Estimated by a model fitted to DFT

With surrogate r2SCAN+rVV10, we obtain for orthorhombic BaPd(010) deposited on trigonal SrMg₂Sb₂(10-11) (remark: this method failed a lab check: work of separation) a work of separation of 0.8 J/m2.

Calculations on cubic LaPd₃(100) deposited on rhombohedral copper gallium oxide (01-12) with surrogate r2SCAN+rVV10 (remark: this method failed a lab check: work of separation) yield a work of separation of 1.64 J/m2.

With surrogate r2SCAN+rVV10, we obtain for Fd-3m ZrMo2(111) on P6/mmm ThNi2(0001) a work of separation of 4.78 J/m2.

Calculations on cubic gallium arsenide (100) deposited on half-Heusler VFeSb(100) with surrogate r2SCAN+rVV10 yield a work of separation of 2.47 J/m2.

Calculations on monoclinic Hf₂Te(001) deposited on rhombohedral uranyl fluoride (0001) with surrogate r2SCAN+rVV10 (remark: this method failed a lab check: work of separation) yield a work of separation of 1.11 J/m2.

Calculations on orthorhombic scandium monosilicide (010) deposited on tetragonal MnGa(001) with surrogate r2SCAN+rVV10 yield a work of separation of 2.61 J/m2.

Calculations on monoclinic Nb₆C₅(021) deposited on tetragonal titanium aluminide (001) with surrogate r2SCAN+rVV10 yield a work of separation of 4.69 J/m2.

With surrogate r2SCAN+rVV10, we obtain for I4/mcm Hf2Ge(112) on Pm-3m TmTl(111) a work of separation of 2.95 J/m2.

Calculations on cubic silicon(100) deposited on hexagonal lanthanum fluoride selenide (10-10) with surrogate r2SCAN+rVV10 yield a work of separation of 0.79 J/m2.

With surrogate r2SCAN+rVV10, we obtain for I4/mcm Hf2Si(211) on Fm-3m ZrC(100) a work of separation of 2.7 J/m2.

Calculations on hafnium disilicide (101) with an aluminum(001) overlayer with surrogate r2SCAN+rVV10 (remark: this method has passed no lab check, and failed one on pairs that react) yield a work of separation of 2.07 J/m2.

Calculations on bcc niobium(111) deposited on hexagonal PtSb(10-11) with surrogate r2SCAN+rVV10 yield a work of separation of 4.23 J/m2.

With surrogate r2SCAN+rVV10, we obtain for cubic niobium-tin(111) deposited on rhombohedral Ca₂PI(0001) (remark: this method failed a lab check: work of separation) a work of separation of 0.51 J/m2.

With surrogate r2SCAN+rVV10, we obtain for cubic copper niobium sulfide (100) deposited on tetragonal zirconia(001) a work of separation of 0.64 J/m2.

Calculations on cubic iron rhodium (100) deposited on emplectite BiCuS₂(001) with surrogate r2SCAN+rVV10 (remark: this method failed a lab check: work of separation) yield a work of separation of 2.88 J/m2.

With surrogate r2SCAN+rVV10, we obtain for tantalum hemicarbide (01−12) with a nickel(111) overlayer (remark: this method has passed no lab check, and failed one on pairs that react) a work of separation of 4.18 J/m2.

Calculations on C15 YRh₂(111) deposited on cubic TbHg(110) with surrogate r2SCAN+rVV10 yield a work of separation of 2.97 J/m2.

Calculations on hexagonal Ta₄AlC₃(0001) deposited on cubic calcium telluride (100) with surrogate r2SCAN+rVV10 (remark: this method failed a lab check: work of separation) yield a work of separation of 1.31 J/m2.

With surrogate r2SCAN+rVV10, we obtain for P6/mmm BaAg5(11-21) on P63/mmc Mg(10-10) a work of separation of 1.48 J/m2.

With surrogate r2SCAN+rVV10, we obtain for hafnium disilicide (111) with an AgMg(110) overlayer (remark: this method has passed no lab check, and failed one on pairs that react) a work of separation of 1.99 J/m2.

Calculations on monoclinic tantalum triselenide (10-2) deposited on bcc chromium(111) with surrogate r2SCAN+rVV10 yield a work of separation of 2.16 J/m2.

With surrogate r2SCAN+rVV10, we obtain for bcc lithium(100) deposited on orthorhombic distrontium germanide (100) (remark: this method failed a lab check: work of separation) a work of separation of 0.85 J/m2.

With surrogate r2SCAN+rVV10, we obtain for marcasite-type nickel diantimonide (010) deposited on cubic iridium(110) a work of separation of 3.44 J/m2.

With surrogate r2SCAN+rVV10, we obtain for wolframite indium niobate (010) deposited on monoclinic tantalum oxynitride (100) a work of separation of 2.01 J/m2.

Calculations on P4/nmm PaAs2(001) on I4/mcm V5Si3(100) with surrogate r2SCAN+rVV10 yield a work of separation of 3.15 J/m2.

With surrogate r2SCAN+rVV10, we obtain for α-Ti₂Se(100) deposited on bcc tungsten(100) a work of separation of 4.45 J/m2.

Calculations on layered antiperovskite Na₄OI₂(001) deposited on trirutile zinc antimonate (100) with surrogate r2SCAN+rVV10 yield a work of separation of 0.62 J/m2.

Calculations on cubic ScPt₃(111) deposited on rhombohedral zinc metagermanate (0001) with surrogate r2SCAN+rVV10 (remark: this method failed a lab check: work of separation) yield a work of separation of 1.59 J/m2.

With surrogate r2SCAN+rVV10, we obtain for orthorhombic ditungsten carbide (101) deposited on trigonal bismuth phosphate (0001) (remark: this method failed a lab check: work of separation) a work of separation of 2.25 J/m2.

Calculations on Pm-3m NiAl(110) on P63/mmc Re(10-10) with surrogate r2SCAN+rVV10 yield a work of separation of 4.15 J/m2.

Calculations on P4/nmm BaZrN2(001) on F-43m LiAlSi(100) with surrogate r2SCAN+rVV10 yield a work of separation of 2.09 J/m2.

With surrogate r2SCAN+rVV10, we obtain for γ′-Cu₃Al(021) deposited on anti-PbCl2-type cesium sulfide (001) (remark: this method failed a lab check: work of separation) a work of separation of 0.78 J/m2.